Machine-learning estimates, not calculations

C15 ZrW₂(110) covered by cubic HoTl(100) was studied in ML-predicted r2SCAN+rVV10, where its interfacial work of separation equals 3.8 J/m2.